Machine-learning estimates for known or invented materials

| Formula | Method | Remark | Young's modulus [GPa] |
|---|---|---|---|
| (Al2O3)0.381(HfO2)0.403(SiO2)0.158(Sc2O3)0.058 glass | ML-r²SCAN+rVV10 | a learned potential made the glass | 139 |
| Zr0.73Si0.22Sc0.05O1.44N0.36 glass | ML-r²SCAN+rVV10 | a learned potential made the glass | 133 |
| non-crystalline W66Cu34 (at.%) | ML-r2SCAN | a learned potential made the glass; the modulus is about 15% above a fully relaxed glass's | 181 |
| Hf0.91Ba0.09O1.27N0.42 glass | ML-r²SCAN+rVV10 | a learned potential made the glass | 138 |
| La23Ge7Se70 glass (at.%) | ML-r²SCAN+rVV10 | a learned potential made the glass | 31 |
| In28Ge9Se63 glass (at.%) | ML-r²SCAN+rVV10 | a learned potential made the glass | 29 |
| amorphous Ta83Si17 oxide | ML-r²SCAN+rVV10 | a learned potential made the glass | 86 |
| amorphous Al61Ti21Si18 oxide | ML-r²SCAN+rVV10 | a learned potential made the glass | 128 |
| amorphous Fe46B46Si8 | ML-r2SCAN | a learned potential made the glass; the modulus is about 15% above a fully relaxed glass's | 229 |
| SiO2–TiO2 glass (67 mol% SiO2, 33 mol% TiO2) | ML-r²SCAN+rVV10 | a learned potential made the glass | 64 |
| non-crystalline Zr53Cu47 (at.%) | ML-r2SCAN | a learned potential made the glass; the modulus is about 15% above a fully relaxed glass's | 77 |
| amorphous P14Te86 | ML-r²SCAN+rVV10 | a learned potential made the glass | 20 |